ML-r2SCAN gives the Ti$_{2}$AlN/ZnTe(001) interface a specific interface energy γ$_{i}$ of -0.35 J/m^2.
ML-HSE06 gives Al$_{7}$Ge$_{8}$S$_{22}$Tl$_{3}$ in P2$_{1}$, no. 4 an ε$_{∞}$ of 5.60.
ML-r2SCAN+rVV10 predicts that Tl$_{2}$Sc$_{2}$ZrSe$_{6}$ (thallium scandium zirconium selenide) in C2/m, no. 12 has a heat of formation of -1.49 eV/atom.
ML-vdW-DF-cx predicts that Sc6Fe2Te in P-6m2 has an estimated electronic band gap of 0.00 eV.
ML-r2SCAN gives a (111)-oriented surface of TiAgAu$_{2}$P$_{5}$ (titanium silver gold phosphide) in C2/m, no. 12 a work function φ of 4.92 eV.
ML-r2SCAN predicts that Dy$_{2}$InSn intermetallic in Fm$\bar{3}$m, no. 225 has a ρ(300 K) of 36.9 uOhm cm.
ML-r2SCAN gives the (011) surface of SrAl4In3Si4 in P2/m a work function φ of 3.85 eV.
ML-r2SCAN+rVV10 gives a CuZn(110) coating on rhombohedral oxyfluoride-structured YOF(0001) (remark: this method failed a lab check) an interfacial cleavage energy of 0.38 J/m^2.
ML-r2SCAN predicts that amorphous 39.9Ta$_{2}$O$_{5}$·33.6WO$_{3}$·26.6SiO$_{2}$ (remark: a learned potential made the glass) has a static k value of 12.7.
ML-HSE06 predicts that KNa2AsO4 in I-42m has an ε$_{∞}$ of 2.40.
ML-r2SCAN predicts that crystalline HfW on amorphous Al2O3 (remark: a learned potential made the glass) has a work of separation W$_{sep}$ without relaxation of 3.88 J/m^2.
ML-r2SCAN predicts that Ni$_{5}$SnAs (nickel tin arsenide) in P4/mmm, no. 123 has a heat of formation of -0.15 eV/atom.
an ML model of a dielectric-dependent hybrid + spin-orbit coupling predicts that the interface of KNbO$_{3}$ with PbTiO$_{3}$ on a (001) Sr$_{0.5}$Ca$_{0.5}$TiO$_{3}$ substrate (remark: this method failed a lab check) has an E$_{c}$(second layer) - E$_{c}$(first layer) of 0.60 eV.
ML-HSE06 gives a (10$\bar{1}$2)-oriented surface of MgCrMnF$_{6}$ (magnesium chromium manganese fluoride) in P$\bar{3}$1c, no. 163 (from the bulk band edges) an ionization potential (IP) of 7.01 eV.
ML-r2SCAN predicts that HfIn on amorphous Al2O3 (remark: a learned potential made the glass) has a work of separation W$_{sep}$ without relaxation of 1.06 J/m^2.
ML-r2SCAN predicts that a (010)-oriented surface of Ca$_{4}$Zr$_{3}$O$_{10}$ (calcium zirconium oxide) in Pbca, no. 61 has a surface energy γ of 1.24 J/m^2.
ML-HSE06 gives a substitutional Ni impurity at the Mg site in Mg$_{3}$Sc$_{14}$O$_{24}$ (magnesium scandium oxide) in Cm, no. 8 (remark: further charges may be stable) a (0/−) CTL above the VBM of 4.55 eV.
ML-HSE06 + spin-orbit coupling predicts that the interface of GaP with In$_{0.5625}$Al$_{0.4375}$P on a (110) AlP substrate (remark: this method failed a lab check) has an E$_{v}$(first layer) - E$_{v}$(second layer) of -0.02 eV.
ML-r2SCAN gives amorphous Zn47Sb37In16 oxide (remark: a learned potential made the glass) a static k value of 15.0.
an ML model of the study of adsorption in HSE06+D4 (starting from r2SCAN's structures) predicts that a (010)-oriented surface of BeHg$_{2}$N$_{6}$Si$_{3}$ in Fdd2, no. 43 has a ΔE$_{ads}$ of O (HSE06-D4) of 1.85 eV.
ML-HSE06 + spin-orbit coupling gives Al0.9375Ga0.0625As0.8125P0.1875/Hg0.125Mg0.875S on GaAs(001) (remark: this method failed a lab check) an E$_{c}$(second layer) - E$_{c}$(first layer) of -0.22 eV.
ML-r2SCAN+rVV10 gives monolayer WSi2N4 on ZrTe2 an ideal work of separation (unrelaxed) of 0.27 J/m^2.
ML-r2SCAN with HSE06 band edges predicts that a substitutional C impurity at the N site in GaN (gallium nitride) in F$\bar{4}$3m, no. 216 (remark: further charges may be stable) has a (+/0) CTL above the VBM of 0.33 eV.
ML-r2SCAN gives a (001)-oriented surface of B$_{2}$Ca$_{3}$Ga$_{2}$Ge$_{7}$O$_{23}$ in P$\bar{1}$, no. 2 a surface energy γ of 1.08 J/m^2.